PbTi0.75Sn0.25O3/PbTiO3 heterostructure, strained to Ca0.5Pb0.5ZrO3 (001) by an ML model of a dielectric-dependent hybrid + SOC (remark: this method failed a lab check) → CBO (PbTiO3 − PbSn0.25Ti0.75O3) 0.06 eV